# Estimates from a network trained on simulations (not simulated directly)

[ML-r²SCAN on a learned potential's paths] NiO10U3 [P-1], migration of the uranium interstitial, ion charge: 1, path: the easiest: migration energy = 1.97 eV
[ML-r²SCAN on a learned potential's paths] La2NiTl10 [I4/mmm], vacancy-mediated thallium self-diffusion, path: the easiest: migration energy = 0.20 eV
[ML-r²SCAN+rVV10 on a learned potential's paths] MgIn2Se4 (magnesium indium selenide) [I-4], vacancy-mediated magnesium self-diffusion, ion charge: 2, path: the easiest: migration energy = 1.18 eV
[ML-r²SCAN on a learned potential's paths] HfLaN2 [P4/mmm], vacancy-mediated nitrogen self-diffusion, path: the easiest: migration energy = 2.28 eV
[ML-HSE06 on a learned potential's paths] Ba3OSb3Ta [Pnma], vacancy-mediated barium self-diffusion, ion charge: 2, path: the easiest: migration energy = 0.94 eV
[ML-HSE06 on a learned potential's paths] KAl3N2Te2 [P-4m2], K migration by the interstitial mechanism, charge: 1, path: the easiest: migration energy = 0.38 eV
[ML-r²SCAN on a learned potential's paths] Y6CAs2 [P21/c], C migration by the vacancy mechanism, path: the easiest: migration energy = 2.49 eV
[ML-r²SCAN+rVV10 on a learned potential's paths] CaTiSi2Se6 [R3], Ca migration by the vacancy mechanism, charge: 2, path: the easiest: migration energy = 1.11 eV
[ML-HSE06 on a learned potential's paths] GeO (germanium monoxide) [Pnma], vacancy-mediated germanium self-diffusion, ion charge: 2, path: the easiest: migration energy = 0.81 eV
[ML-r²SCAN+rVV10 on a learned potential's paths] Cd5FSb3 [I4/mcm], vacancy-mediated fluorine self-diffusion, ion charge: -1, path: the easiest: migration energy = 1.48 eV
[ML-r²SCAN on a learned potential's paths] ZnPtRh2O6 [Cmmm], Zn migration by the vacancy mechanism, path: the easiest: migration energy = 0.68 eV
[ML-r²SCAN on a learned potential's paths] Fe2Ga [Pnma], vacancy-mediated iron self-diffusion, path: the easiest: migration energy = 0.80 eV
[ML-r²SCAN on a learned potential's paths] HfRh6Ti [P4/mmm], vacancy-mediated hafnium self-diffusion, path: the easiest: migration energy = 2.70 eV
[ML-HSE06 on a learned potential's paths] As2CsPTh2 [P-3m1], vacancy-mediated thorium self-diffusion, ion charge: 2, path: the easiest: migration energy = 1.87 eV
[ML-r²SCAN on a learned potential's paths] GdIrSb [Pnma], vacancy-mediated iridium self-diffusion, path: the easiest: migration energy = 2.11 eV
[ML-HSE06 on a learned potential's paths] MnF2 (manganese(II) fluoride) [I41/amd], migration of the fluorine interstitial, ion charge: -1, path: the easiest: migration energy = 0.05 eV
[ML-HSE06 on a learned potential's paths] CaLi2O4 [I41/a], vacancy-mediated calcium self-diffusion, ion charge: 2, path: the easiest: migration energy = 1.47 eV
[ML-HSE06 on a learned potential's paths] WO(P2O7) [P21/c], W migration by the vacancy mechanism, charge: 2, path: the easiest: migration energy = 2.29 eV
[ML-r²SCAN+rVV10 on a learned potential's paths] As4GaIn3 [Pmmn], migration of the gallium interstitial, ion charge: 3, path: the easiest: migration energy = 0.94 eV
[ML-r²SCAN on a learned potential's paths] C17H16BrNO3S [P-1], migration of the hydrogen interstitial, ion charge: 2, path: the easiest: migration energy = 0.56 eV
[ML-r²SCAN on a learned potential's paths] CaOs [Pnma], vacancy-mediated calcium self-diffusion, path: the easiest: migration energy = 0.55 eV
[ML-HSE06 on a learned potential's paths] MgF2 (magnesium fluoride) [I41/amd], migration of the fluorine interstitial, ion charge: -1, path: the easiest: migration energy = 0.01 eV
[ML-HSE06 on a learned potential's paths] Ga6O12SeSr4 [I-43m], migration of the strontium interstitial, ion charge: 2, path: the easiest: migration energy = 0.95 eV
[ML-r²SCAN on a learned potential's paths] Ta2O5 (tantala) [C2/c], vacancy-mediated oxygen self-diffusion, ion charge: -2, path: the easiest: migration energy = 1.32 eV
[ML-HSE06 on a learned potential's paths] LaO6Y3 [Ia-3], migration of the yttrium interstitial, ion charge: 3, path: the easiest: migration energy = 1.43 eV
[ML-r²SCAN+rVV10 on a learned potential's paths] La6Se11Ti3 [Cmc21], migration of the selenium interstitial, ion charge: -2, path: the easiest: migration energy = 0.70 eV
[ML-r²SCAN on a learned potential's paths] CdHgS8Zn6 [I-42m], migration of the zinc interstitial, ion charge: 2, path: the easiest: migration energy = 0.80 eV
[ML-HSE06 on a learned potential's paths] TlS (thallium monosulfide) [Pnnm], migration of the sulfur interstitial, path: the easiest: migration energy = 0.68 eV
[ML-r²SCAN on a learned potential's paths] Co2SiY [Pmma], vacancy-mediated cobalt self-diffusion, path: the easiest: migration energy = 1.36 eV
[ML-r²SCAN+U on a learned potential's paths] Al6B3FLa3NaO30Si6 [R3m], migration of the fluorine interstitial, ion charge: -1, path: the easiest: migration energy = 0.91 eV
[ML-r²SCAN on a learned potential's paths] V5S [Cmmm], V migration by the vacancy mechanism, path: the easiest: migration energy = 0.74 eV
[ML-HSE06 on a learned potential's paths] As2Be [P43212], vacancy-mediated beryllium self-diffusion, ion charge: 2, path: the easiest: migration energy = 1.70 eV